compound & symmetry & theory & remark & result \\
\hline
In(101) bonded to Zr-terminated Zr$_2$SnC(0001) & - & ML-r2SCAN+rVV10 & this method failed a lab check & work of separation 3.03 J/m² \\
Sn$_3$Ag$_4$PuCs$_4$S$_{12}$ & Cc & ML-hybrid DFT (HSE06) & - & estimated band gap 1.37 eV \\
BiAsO$_4$ & Cmcm & ML-r2SCAN+U and HSE06 & - & electronic permittivity 4.04 \\
NaTlTe2 & Pm & ML-DFT (r2SCAN) & - & electronic permittivity by r2SCAN 10.3 \\